Approximate values: calculated results with some random noise added.

We report the approximate r2SCAN GB segregation energy at the energetically preferred site for zinc in molybdenum at 500 K as about -0.78 eV.
Note on cobalt in titanium at 500 K: GB segregation energy at the energetically preferred site with approximate r2SCAN is about -1.0 eV.
If approximate r2SCAN is used for Na in Ru at 800 K, the resulting GB segregation energy at the energetically preferred site is about -1.3 eV.
The entry for N in Ru at 400 K records the approximate r2SCAN GB segregation energy at the energetically preferred site as about -2.05 eV.
Going by approximate r2SCAN, the GB segregation energy at the energetically preferred site for rhenium in tungsten at 400 K should be -0.73 eV.
Applied to iron in nickel at 600 K, approximate r2SCAN gives the GB segregation energy at the energetically preferred site as -0.04 eV.
With the approximate r2SCAN functional, the GB segregation energy at the energetically preferred site for gold in titanium at 850 K works out to -0.1 eV.
The approximate r2SCAN prediction for the GB segregation energy at the energetically preferred site of Y in W at 800 K is about -1.97 eV.
The approximate r2SCAN value of the GB segregation energy at the energetically preferred site for gallium in copper at 550 K is about -0.38 eV.
For sodium in gold at 400 K, the approximate r2SCAN GB segregation energy at the energetically preferred site is about 0.0 eV.
For Sn in Mo at 900 K, approximate r2SCAN gives the GB segregation energy at the energetically preferred site as -1.18 eV.
The predicted GB segregation energy at the energetically preferred site for nickel in platinum at 400 K, using approximate r2SCAN, is about -0.08 eV.
The approximate r2SCAN result for the GB segregation energy at the energetically preferred site of Mn in Mo at 800 K is -0.5 eV.
Q: What is the approximate r2SCAN GB segregation energy at the energetically preferred site for Au in Ag at 750 K? A: -0.22 eV.
The short answer is that the approximate r2SCAN GB segregation energy at the energetically preferred site for nickel in molybdenum at 550 K is -1.8 eV.
At the approximate r2SCAN level, the GB segregation energy at the energetically preferred site for nickel in gold at 550 K is -0.1 eV.
The value we adopt for the approximate r2SCAN GB segregation energy at the energetically preferred site of Sn solute in hcp Co at 700 K is -0.55 eV.
If approximate r2SCAN is used for copper in tantalum at 800 K, the resulting GB segregation energy at the energetically preferred site is about -1.14 eV.
